Learned estimates of DFT results for known or invented materials (not first-principles results):

an ML model of the study of a defect (r2SCAN, against HSE06's band edges) predicts that Au on Ga's site in In3GaP4 [P-43m] (remark: further charges may be stable) has a defect's formation energy in mid-gap, under the growth that favours it of 1.62 eV.
ML-r2SCAN+rVV10 predicts that FrBaTaS4 [P21/m] has a hole mass of 1.55 m_e.
ML-r2SCAN meta-GGA gives CaNb2O6 [Pm-3] (remark: without LO-TO splitting) a highest zone-center phonon frequency of 866 cm⁻¹.
ML-r2SCAN meta-GGA predicts that PdTe2 on ZnS(110) has an interface energy of 0.83 J/m².
ML-r2SCAN meta-GGA predicts that the Fe2ZnGeTe4 (001) surface [I-42m] has a surface energy of 0.32 J/m².
ML-r2SCAN, quasi-harmonic to first order gives Mn6AuS9 [I4/mmm] a mean linear thermal expansion at 300 K by r2SCAN of 12.4 10⁻⁶/K.
ML-r2SCAN with HSE06 band edges predicts that the AuCu/Si(100) metal-semiconductor junction, with B segregation (remark: this method failed a lab check) has an electron barrier of 0.73 eV.
ML-r2SCAN meta-GGA gives a neutral vacancy on the nickel sublattice in La5Ni2Au5 [C2/m] (nickel-rich environment) a formation energy of 0.43 eV.
ML-r2SCAN meta-GGA predicts that the crystalline Zr3Nb/amorphous HfO2 interface (remark: a learned potential made the glass; this method failed a lab check) has an effective work function of 3.59 eV.
ML-r2SCAN meta-GGA gives the GeNi5 (001) surface [C2/m] a work function of 4.68 eV.
ML-r2SCAN meta-GGA predicts that Ir6TlBeGa4 [P4mm] has a formation energy of -0.33 eV per atom.
ML-r2SCAN meta-GGA predicts that the Bi2Ti3O9 (100) surface [Pnma] has an ionization potential of 5.93 eV.